## Mg2GeO4 (magnesium orthogermanate) (Cmc21), point defect Ge_i, defect formation energy minimized over growth conditions
ML-r2SCAN with HSE06 band edges results
remark: further charges may be stable
formation energy with Fermi level in mid gap: 4.69 eV